Importantly, the ML-estimated hardness of Tl4GaSb3 is 225 HV.